Estimated by a model fitted to DFT

InGaZnO4 (space group P2/m), interstitial H in the first coordination shell of Sr occupying one In site, an ordered alloy | ML-predicted HSE06 | neutral binding energy: 3.19 eV